Q: What does ML-r²SCAN+SOC give for SrBi2Se4 (Cc)?
A: The spin-splitting energy ΔE (CB) is 138.9 meV.

Q: What does ML-r²SCAN+U give for the (311) face of Sm2CoF8 (C2/m) (from the bulk band edges) (remark: 4f levels left out)?
A: The EA is 2.99 eV.

Q: What does ML-r2SCAN meta-GGA give for Ti2RhIr5 (Pbam)?
A: The imaginary part of the interband dielectric function at 1 eV is 38.8.

Task: estimate the ML-r2SCAN meta-GGA result for BaSb2 (P21/c) (absolute temperature 300 K).
Answer: lattice thermal conductivity of a polycrystal with 100 nm grains 0.63 W/mK

Task: estimate the ML-r2SCAN meta-GGA result for Ca2V6Zn13Ni10 (Cmmm).
Answer: cell volume per atom 14.0 Å3/atom

Task: estimate the ML-r²SCAN with HSE06 band edges result for interstitial O in BaSn(PO4)2 (C2/m) (in the growth that favours it most) (remark: further charges may be stable).
Answer: formation energy in the +2 charge state with the Fermi level at the valence band maximum 1.24 eV

Q: What does ML-r2SCAN meta-GGA give for Mn4Pd5Au (P4/mmm)?
A: The CIELAB lightness is 82.0.

Q: What does ML-r²SCAN+U shifted to the HSE06 gap give for Co2FeGaO6 (Cm)?
A: The birefringence value (Δn) at λ = 589 nm is 0.148.